Estimates for ideal, clean interfaces

1. P63mc ZnO(10-10) on Pnma Ca2SiO4(100): ML-r²SCAN+rVV10 work of separation 1.68 J m-2
2. TaN(112̄0) (P6̄m2)/Nb(100) junction: ML-r²SCAN+rVV10 work of separation 3.99 J m-2
3. Ir(111)/TiSi₂(111) (C49 structure) interface: ML-r²SCAN+rVV10 (remark: this method has passed no lab check, and failed one on pairs that react) work of separation 4.2 J m-2
4. TbZn(100)/Cu(100) junction: ML-r²SCAN+rVV10 work of separation 3.34 J m-2
5. I41md NbAs(103) on C2/c Cu6Sn5(001): ML-r²SCAN+rVV10 work of separation 1.73 J m-2
6. Ta(100)/Mg₂Si(111) junction: ML-r²SCAN+rVV10 (remark: this method failed a lab check: work of separation) work of separation 2.31 J m-2
7. Au(111)/CoAl(110) junction: ML-r²SCAN+rVV10 work of separation 2.89 J m-2
8. RuO₂(110)/NbC(100) junction: ML-r²SCAN+rVV10 work of separation 2.13 J m-2
9. BaMoO₃(111)/Ba₃V₂O₈(0001) junction: ML-r²SCAN+rVV10 (remark: this method failed a lab check: work of separation) work of separation 2.42 J m-2
10. Ba₃In₂O₆(001)/cubic C(111) junction: ML-r²SCAN+rVV10 work of separation 1.18 J m-2
11. P4/nmm PbClF(001) on Fm-3m Li3Sb(100): ML-r²SCAN+rVV10 work of separation 0.48 J m-2
12. HgIn(101̄4)/Ba₃Nb₂O₈(011̄5) junction: ML-r²SCAN+rVV10 (remark: this method failed a lab check: work of separation) work of separation 0.59 J m-2